Task: estimate the ML-r2SCAN result for Sc2VCo3 (space group R-3m).
Answer: interband imaginary permittivity ε″ at 2 eV 29

Q: What does ML-r2SCAN give for YPdCu4 (space group P-6m2)?
A: The interband imaginary permittivity ε″ at 2 eV is 11.

Task: estimate the ML-r²SCAN+rVV10 result for Sr2Eu4Bi12S3 (space group Immm).
Answer: interband imaginary permittivity ε″ at 2 eV 15

Task: estimate the ML-r2SCAN result for AgNi4Cu4 (space group C2/m).
Answer: interband imaginary permittivity ε″ at 2 eV 18

Task: estimate the ML-r2SCAN result for Na2Zn2Zr3O10 (space group I4/mmm).
Answer: interband imaginary permittivity ε″ at 2 eV 0.7

Q: What does ML-r²SCAN+rVV10 give for Sr3AlAs (space group C2/m)?
A: The interband imaginary permittivity ε″ at 2 eV is 9.

Task: estimate the ML-r2SCAN result for TiIn4Pd8 (space group R3).
Answer: interband imaginary permittivity ε″ at 2 eV 23

Task: estimate the ML-r2SCAN result for Hf3Rh4Zn (space group P4/mmm).
Answer: interband imaginary permittivity ε″ at 2 eV 11

Q: What does ML-r2SCAN give for PdSnAs (space group P2_1/c)?
A: The interband imaginary permittivity ε″ at 2 eV is 28.

Q: What does ML-r2SCAN give for YSi3 (space group I4/mmm)?
A: The interband imaginary permittivity ε″ at 2 eV is 31.

Task: estimate the ML-r2SCAN result for LaGa2Al (space group Cmcm).
Answer: interband imaginary permittivity ε″ at 2 eV 28

Task: estimate the ML-r2SCAN result for ScAlZn6 (space group P4/mmm).
Answer: interband imaginary permittivity ε″ at 2 eV 26

Task: estimate the ML-r2SCAN result for Zn3InGa2 (space group C2/m).
Answer: interband imaginary permittivity ε″ at 2 eV 30

Q: What does ML-r2SCAN give for Ba2Pd6SiB (space group C2/m)?
A: The interband imaginary permittivity ε″ at 2 eV is 17.

Task: estimate the ML-r2SCAN result for Hf6IrSb2 (space group P-62m).
Answer: interband imaginary permittivity ε″ at 2 eV 22

Q: What does ML-r2SCAN give for Y2Ga3Mg5 (space group Cmc2_1)?
A: The interband imaginary permittivity ε″ at 2 eV is 25.